To the reader: each result here is what a machine-learned model estimates the named functional would give, not a calculation or measurement. Some random noise has been added.

Estimated hybrid DFT (HSE06) predicts the complex binding energy (energy released on pairing) for neutral defects for a lithium interstitial defect next to a titanium-on-boron substitution (Li(i)–Ti(B)) in cubic boron arsenide (No. 216) to be about 1.34 eV.
Going by estimated hybrid DFT (HSE06), the pairing energy (neutral defects, positive = bound) for Ca on Zn's site next to Ni on Zn's site in ZnTe (F-43m) should be about 0.7 eV.
Within estimated hybrid DFT (HSE06), the E_bind (neutral pair from neutral constituents, positive means attraction) for a pair made of a Na substitutional on In and a Si substitutional on In (Na_In–Si_In) in InP comes to 2.1 eV.
Turning to Sn-site vanadium paired with Li in an interstitial position in α-SnO, the estimated hybrid DFT (HSE06) binding energy (positive if they attract) (between neutral defects) amounts to about 0.0 eV.
The binding energy (positive if they attract) (between neutral defects) obtained with estimated hybrid DFT (HSE06) for a pair made of a C dopant on an In site and a Ti dopant on an In site in bixbyite diindium trioxide is 0.3 eV.
Estimated binding energy (positive if they attract) (between neutral defects) for a La–Pd defect pair (La_Al–Pd_Al) in 2H-AlN (estimated hybrid DFT (HSE06)): about 1.2 eV.
If estimated hybrid DFT (HSE06) is used for Co on Sc's site next to F on O's site in cubic Sc2O3 (Ia-3), the resulting complex binding energy (> 0 is attractive) for neutral pair from neutral constituents is about 1.0 eV.
Turning to Sr on La's site next to interstitial Cu in hexagonal La2O3 (P-3m1), the estimated hybrid DFT (HSE06) binding energy (positive if bound) for neutral pair from neutral constituents amounts to 4.2 eV.
Note that the estimated hybrid DFT (HSE06) binding energy (neutral defects, isolated defects minus complex) for a complex of interstitial W and interstitial Mo in zinc-blende BAs is 1.00 eV.
Checked the estimated hybrid DFT (HSE06) binding energy (positive if they attract) (between neutral defects) for the Va_{O}-W_{Zr} associate in zircon-type ZrSiO₄ and got 2.85 eV.
In the case of As on Si's site next to Bi on Si's site in beta-Si3N4 (P63/m), the binding energy Eb for neutral defects (positive if bound) from estimated hybrid DFT (HSE06) is 1.48 eV.
For the E_bind (neutral defects, > 0 is attractive) for the Mn_{i}-Al_{i} complex in cubic Cu2O (Pn-3m), the estimated hybrid DFT (HSE06) value is 2.67 eV.
Note that the estimated hybrid DFT (HSE06) binding energy of the complex (energy cost of separating the pair) for neutral defects for a substitutional vanadium impurity at the Zr site paired with a substitutional Pt impurity at the Zr site in tetragonal zirconium orthosilicate (I4_1/amd) is 4.2 eV.
In the estimated hybrid DFT (HSE06) description of the complex formed by a substitutional Fe impurity at the Cd site and a substitutional Ti impurity at the Cd site in CdTe, the binding energy (positive if they attract) (between neutral defects) is 1.0 eV.
